# Values estimated by a neural network for possibly hypothetical materials (not simulated directly)

Calculations on the (0001) surface of AuBi2Te4 [#166] with ML-r2SCAN+rVV10 yield a surface energy of 0.19 J/m².